Estimates for ideal, clean interfaces

cubic LaPd₃ (110)/tetragonal BaTiO₃ (100) interface / surrogate r2SCAN+rVV10 (remark: this method failed a lab check: work of separation) / interfacial work of separation: 1.99 J/m²
SnO2-terminated BaSnO₃ (001) (cubic perovskite type) covered by Sb (0001) / surrogate r2SCAN+rVV10 (remark: this method failed a lab check: a work of adhesion's change between two substrates) / interfacial work of separation: 0.61 J/m²
monoclinic Ni₅Ge₃ (100)/tetragonal MoSi₂ (001) interface / surrogate r2SCAN+rVV10 / interfacial work of separation: 3.94 J/m²
hexagonal LaCu₂ (0001)/cubic AlP (111)A interface / surrogate r2SCAN+rVV10 (remark: this method failed a lab check: work of separation) / interfacial work of separation: 1.95 J/m²
orthorhombic ScSi (111)/SnSe (010) [Cmcm] interface / surrogate r2SCAN+rVV10 (remark: this method failed a lab check: work of separation) / interfacial work of separation: 0.91 J/m²
hexagonal Cr₂AlC (0001)/cubic ZrO₂ (111) interface / surrogate r2SCAN+rVV10 (remark: this method failed a lab check: work of separation) / interfacial work of separation: 1.95 J/m²
Fm-3m CaF2(110) on R-3 ZnSnF6(01-12) / surrogate r2SCAN+rVV10 / interfacial work of separation: 0.39 J/m²
cubic SrTl (111)/fcc Cu (100) interface / surrogate r2SCAN+rVV10 / interfacial work of separation: 1.93 J/m²
rhombohedral RbSmSe₂ (101̄4)/orthorhombic CaCl₂ (110) interface / surrogate r2SCAN+rVV10 / interfacial work of separation: 0.63 J/m²
cubic RbI (100)/cubic LiBr (100) interface / surrogate r2SCAN+rVV10 / interfacial work of separation: 0.18 J/m²
hexagonal Ru₇B₃ (101̄0)/cubic LaTe (100) interface / surrogate r2SCAN+rVV10 / interfacial work of separation: 2.75 J/m²
cubic LuPd (111)/orthorhombic YSi (010) interface / surrogate r2SCAN+rVV10 / interfacial work of separation: 2.31 J/m²
Imma Ca3GeO(110) on P-3m1 AgScSe2(0001) / surrogate r2SCAN+rVV10 / interfacial work of separation: 2.05 J/m²
orthorhombic BaPdS₂ (110)/orthorhombic Ca₂SnO₄ (010) interface / surrogate r2SCAN+rVV10 / interfacial work of separation: 1.09 J/m²
SiC (110) [F4̄3m]/tetragonal RbAlF₄ (001) interface / surrogate r2SCAN+rVV10 / interfacial work of separation: 0.2 J/m²
α-W (100)/cubic HoTl (110) interface / surrogate r2SCAN+rVV10 / interfacial work of separation: 3.69 J/m²
tetragonal Bi₂O₂Te (103)/tetragonal BaTiO₃ (110) interface / surrogate r2SCAN+rVV10 / interfacial work of separation: 1.06 J/m²
CsCl-type TbMg (111)/cubic Laves phase ZrW₂ (111) interface / surrogate r2SCAN+rVV10 / interfacial work of separation: 3.93 J/m²
Pa-3 PdSb2(110) on P42/nmc Nb4O5(100) / surrogate r2SCAN+rVV10 / interfacial work of separation: 2.57 J/m²
cubic CaS (100)/cubic Na₂Se (111) interface / surrogate r2SCAN+rVV10 / interfacial work of separation: 0.49 J/m²
C15 PrPt₂ (111)/hexagonal Re (0001) interface / surrogate r2SCAN+rVV10 / interfacial work of separation: 3.96 J/m²
cubic CdF₂ (111)/cubic RuSi (100) interface / surrogate r2SCAN+rVV10 / interfacial work of separation: 1.12 J/m²
face-centered cubic Au (110)/Chevrel-phase Mo₃Te₄ (101̄1) interface / surrogate r2SCAN+rVV10 / interfacial work of separation: 1.21 J/m²
cubic Laves phase ZrW₂ (100)/NaCl-type NdS (100) interface / surrogate r2SCAN+rVV10 / interfacial work of separation: 2.18 J/m²